Estimated by a model fitted to DFT

compound	symmetry	case	functional	remark	result
wurtzite aluminum nitride	P6_3mc, hexagonal	Si-for-Al substitution neighboring a Li interstitial defect (Si_Al–Li_i)	ML-estimated DFT-HSE06	-	E_bind (positive = bound) for (Si_Al–Li_i)[2+] formed from Si_Al[+] + Li_i[+] -0.57 eV
θ-alumina	-	Fe-for-Al substitution neighboring an Al-site vacancy (Fe_Al–V_Al)	ML-predicted DFT-HSE06	shallow levels aren't counted	charge-state transition level (2-/3-) referenced to the VBM 2.66 eV
YAG	Ia-3d, cubic	Bi_i migration, garnet, +3 charge state	ML-DFT-HSE06	-	migration barrier 1.47 eV
beryllium oxide	P6_3mc, hexagonal	Be-vacancy-assisted migration of Be-site Lu, wurtzite, -1 charge state	surrogate DFT-HSE06	-	migration barrier 2.46 eV
β-gallium oxide	C2/m, monoclinic	Ca-for-Ga substitution neighboring a Be interstitial defect (Ca_Ga–Be_i)	ML-predicted DFT-HSE06	-	E_bind (positive = bound) for Fermi level in the middle of the gap 1.13 eV
2H-MoS2	P63/mmc	N on S's site next to a vacancy of S	ML-DFT-HSE06	shallow levels aren't counted	acceptor ionization energy (0/-) 0.62 eV
ferroelectric orthorhombic hafnium oxide	-	F-for-O substitution neighboring a La-for-Hf substitution (F_O–La_Hf)	ML-predicted DFT-HSE06	-	E_bind (positive = bound) for (F_O–La_Hf)[+] formed from F_O[+] + La_Hf[0] 0.25 eV
IGZO	P2/m, monoclinic	Ca-for-Zn substitution neighboring a Si-for-O substitution (Ca_Zn–Si_O), ordered alloy phase	ML-DFT-HSE06	-	E_bind (positive = bound) for (Ca_Zn–Si_O)[4+] formed from Ca_Zn[0] + Si_O[4+] 0.25 eV
monoclinic zirconia	-	Ca-for-Zr substitution neighboring a Cu-for-Zr substitution (Ca_Zr–Cu_Zr)	ML-estimated DFT-HSE06	-	E_bind (positive = bound) for Fermi level in the middle of the gap -0.29 eV
zinc-blende gallium arsenide	-	H interstitial defect neighboring a K interstitial defect (H_i–K_i)	surrogate DFT-HSE06	-	E_bind (positive = bound) for neutral pair from neutral constituents 1.58 eV
zinc-blende boron nitride	-	Ga-for-B substitution neighboring a Ge-for-B substitution (Ga_B–Ge_B)	ML-estimated DFT-HSE06	-	E_bind (positive = bound) for Fermi level at the conduction band minimum 0.62 eV
α-quartz silica	-	Na-for-Si substitution neighboring a Li interstitial defect (Na_Si–Li_i)	ML-estimated DFT-HSE06	-	E_bind (positive = bound) for (Na_Si–Li_i)[-] formed from Na_Si[2-] + Li_i[+] 3.12 eV
diamond cubic silicon	Fd-3m, cubic	substitutional Pt dopant neighboring a Co interstitial defect (Pt_Si–Co_i)	ML-estimated DFT-HSE06	shallow levels aren't counted	acceptor ionization energy (0/-) 0.86 eV
hafnon (hafnium silicate)	-	Ge-for-Si substitution neighboring a N interstitial defect (Ge_Si–N_i)	ML-DFT-HSE06	shallow levels aren't counted	charge-state transition level (2-/3-) referenced to the VBM 6.78 eV
SiC	P63mc	Lu migration by the interstitial mechanism, 4H, charge +3	estimated DFT-r2SCAN	-	migration barrier 2.48 eV
wurtzite zinc oxide	P6_3mc, hexagonal	Ti-for-Zn substitution neighboring a Cl interstitial defect (Ti_Zn–Cl_i)	estimated DFT-HSE06	-	E_bind (positive = bound) for Fermi level in the middle of the gap -0.93 eV
rutile tin dioxide	P4_2/mnm, tetragonal	Ga-for-Sn substitution neighboring a Li-for-Sn substitution (Ga_Sn–Li_Sn)	ML-DFT-HSE06	shallow levels aren't counted	charge-state transition level (+/0) referenced to the VBM 0.52 eV
CaF2	Fm-3m	Au migration by the interstitial mechanism, fluorite-type, charge +1	surrogate DFT-HSE06	-	migration barrier 1.26 eV
rhombohedral perovskite lanthanum aluminate	-	Li-for-La substitution neighboring a Zn-for-La substitution (Li_La–Zn_La)	ML-DFT-HSE06	shallow levels aren't counted	charge-state transition level (-/2-) referenced to the VBM 0.96 eV
cuprous oxide	Pn-3m, cubic	As-for-Cu substitution neighboring a Zn-for-Cu substitution (As_Cu–Zn_Cu)	estimated DFT-HSE06	shallow levels aren't counted	charge-state transition level (2+/+) referenced to the VBM 0.48 eV
cubic scandium oxide	Ia-3, cubic	F-for-O substitution neighboring a Nb-for-Sc substitution (F_O–Nb_Sc)	ML-estimated DFT-HSE06	-	E_bind (positive = bound) for Fermi level at the conduction band minimum 0.55 eV
2H-tungsten diselenide	-	Cu-for-W substitution neighboring a F-for-Se substitution (Cu_W–F_Se)	estimated DFT-HSE06	-	E_bind (positive = bound) for (Cu_W–F_Se)[0] formed from Cu_W[-] + F_Se[+] 1.48 eV
hexagonal gallium nitride	-	As-for-N substitution neighboring a Hf-for-Ga substitution (As_N–Hf_Ga)	surrogate DFT-HSE06	-	E_bind (positive = bound) for Fermi level at the valence band maximum -0.53 eV
cubic yttrium oxide	-	Ca-for-Y substitution neighboring an In-for-Y substitution (Ca_Y–In_Y)	estimated DFT-HSE06	shallow levels aren't counted	acceptor ionization energy (0/-) 0.79 eV